These calculated values have been blurred a little, so none is exact

Compound; Space group; Case; Theory; Transition level above valence band (-1/-2) [eV]
HfO2; #29; nearest-neighbor Ti_Hf–V_O pair; approximate HSE06 hybrid DFT; 4.91